Machine-learning estimates, not calculations

4H-SiC (P63mc), Au on Si's site next to interstitial vanadium (V, which isn't a vacancy) | ML-estimated HSE06 | binding energy (positive if they attract) (Au_Si(-1) + vanadium_i(+1) → Au_Si–vanadium_i(0)): 3.11 eV
cubic Sc2O3 (Ia-3), Zr-on-Sc substitution in the first coordination shell of the Li_Sc substitutional defect | estimated HSE06 | binding energy (positive if they attract) (Li_Sc(-2) + Zr_Sc(-1) → Li_Sc–Zr_Sc(-3)): -0.18 eV
monoclinic ZrO2 (P21/c), Mo at a site normally held by Zr immediately neighbouring a single Ga atom replacing Zr | estimated HSE06 | reaction energy gain for Ga_Zr(0) + Mo_Zr(+2) → Ga_Zr–Mo_Zr(+2): 0.33 eV
crystalline InGaZnO4, with Ga and Zn ordered in rows, Re at a Zn site paired with a Re_Zn substitution | estimated HSE06 | pair binding energy at total charge +6: -2.15 eV
orthorhombic NiSi, Co_Si–V_Si pair | ML-r2SCAN | hopping barrier for long-range diffusion: 1.77 eV
Hf0.5Zr0.5O2 in hafnia's polar orthorhombic form, with Hf and Zr in alternate (001) planes, Si-on-Zr substitution as a nearest neighbour of the Ba_Zr substitutional defect | ML-predicted HSE06 | association energy for Ba_Zr(0) + Si_Zr(0) → Ba_Zr–Si_Zr(0): 1.71 eV
wurtzite GaN, lanthanum at a gallium site paired with interstitial fluorine | estimated HSE06 | equilibrium binding energy at the conduction band's bottom: 0.73 eV
wurtzite AlN, Zn on Al's site next to Zr on Al's site | ML-predicted HSE06 (remark: shallow levels aren't counted) | ε(+1/0) referenced to the valence band edge: 0.4 eV